Read every value below as a machine-learned estimate of what the stated method would give, not as a calculation or measurement. Some random noise has been added.

If you need the segregation energy (dopant energy at the best interface site minus that inside the semiconductor) for the Pd_i defect at the Mo3Ga/Si (001) interface (remark: an idealized interface), ML-DFT (r2SCAN) gives about -2.06 eV.
The value we adopt for the ML-DFT (r2SCAN) best-site segregation energy (interface minus semiconductor interior) of substitutional Te sitting between the NiSi (MnP type) film and the Ge (110) surface (remark: an idealized interface) is about -2.2 eV.
Applied to P on a host lattice site at the Yb3Ge5/Ge (111) interface (remark: an idealized interface), ML-DFT (r2SCAN) gives the interfacial dopant segregation energy as about -1.4 eV.
According to ML-DFT (r2SCAN), the interface segregation energy (referenced to the dopant inside the semiconductor, negative if the best interface site attracts it) for Bi on a host lattice site at the plane of contact between TiRu and Si (001) (remark: an idealized interface) equals -1.3 eV.
For substitutional Sb on the Si site at the boundary between Si (111) and a film of NbPt2 (remark: an idealized interface), ML-DFT (r2SCAN) gives the segregation energy as about -1.21 eV.
